# Output of a DFT surrogate for known or invented materials

- orthorhombic Pd5Pt9Ru3Sb4 [Amm2, no. 38]: ML-DFT-r2SCAN real part of the relative permittivity at 633 nm -6.6
- monoclinic BaH3KN3O6P3 [C2/m, no. 12]: ML-DFT-r2SCAN elastic constant C11 79 GPa
- orthorhombic Al5MgSc6 [Cmmm, no. 65]: ML-DFT-r2SCAN ρ0 × λ 22.9 ×10⁻¹⁶ Ω m²
- Si0.37Sn0.31Zr0.19Zn0.13O1.87 glass: ML-r2SCAN+rVV10 (remark: a learned potential made the glass) average cation coordination number 4.99
- trigonal Cl6SnV2 [P-3m1, no. 164]: ML-DFT-HSE06 predicted smallest direct gap 3.01 eV
- orthorhombic NiCr2O7 (nickel dichromate) [Cmcm, no. 63]: ML-r2SCAN+U maximum local moment m_max 1.71 μB
- monoclinic F11RbSb2 [P2_1/c, no. 14]: ML-r2SCAN+SOC spin-orbit-induced spin splitting in the valence band 0.00 meV
- monoclinic AlCaNi3Zn [P2/m, no. 10]: ML-DFT-r2SCAN minimum unscreened ħω_p over polarizations 3.56 eV
- monoclinic Cu3S6Sc2Y [P2/m, no. 10], neutral Cu vacancy, Cu-rich: ML-r2SCAN+rVV10 ΔM_net 0.08 μB
- monoclinic C4N11ScTi2W [C2, no. 5], at 300 K: ML-DFT-r2SCAN percentage of κ_lat carried by phonon coherences 10.8
- AlCu2Ga2 [C2/c]: ML-DFT-r2SCAN absorption cross section per unit volume of a small sphere in water from 700 to 1350 nm 2.73 μm²/μm³
- monoclinic AlH6NaSr [P2_1/c, no. 14]: ML-DFT-r2SCAN mean atomic volume 11.6 A^3/atom
- tetragonal As4Ca2MgPt3 [P-4m2, no. 115]: ML-DFT-r2SCAN first (lowest) plasmon energy 15.7 eV
- orthorhombic In2O6Ru [P2_12_12_1, no. 19]: ML-DFT-r2SCAN elastic constant C33 223 GPa
- tetragonal Al5Au4Mo10PtSr2 [P-4m2, no. 115]: ML-DFT-r2SCAN bandgap calculated with spin–orbit coupling (SOC) 0.00 eV
- SrNi2(AsO4)2 [P1], at 300 K: ML-r2SCAN+U 100 × τ_4ph⁻¹/τ_total⁻¹ for heat-carrying modes 14.3